Hf5Au3B (P63/mcm), (10-12) surface by ML-PBEsol → work function Φ 3.96 eV
orthorhombic Ca₆PoTe₂N₂ (Fmmm) by ML-HSE06 → predicted energy gap 1.78 eV